Estimates for ideal, clean interfaces

According to surrogate r2SCAN+rVV10, Cu₃AsS₄(110)/4H SiC(101̄0) has an ideal work of separation of 2.23 J m-2.
According to surrogate r2SCAN+rVV10, Fm-3m Rh(100) on Fm-3m Li2Te(111) (remark: this method failed a lab check: work of separation) has an ideal work of separation of 1.46 J m-2.